Estimates, from a fitted model

# ML-estimated lattice constant a [Å]
Rb₃Ti₂I₉ (P6₃/mmc), 8.26
Cu0.12Zn0.88Cr2Se4 (Fd-3m), 10.82
Cs₂KBaF₆ (Fm-3m), 8.60
Cu₀.₀₉Ag₀.₉₁I (F-43m), 7.55
Zn₀.₃₉₄₄Cd₀.₅₉₁₆Te₀.₇₅₅Sb₀.₂₅₉ (F-43m), 6.125
KZnN (P4/nmm), 3.970
Mn₀.₂₅Cr₀.₀₀₇₅Cd₀.₂₅In₀.₁₇Fe₀.₂₄₂₅PSe₃ (R-3), 8.37
Ca₃Ga₄Ni₄ (I-43m), 7.69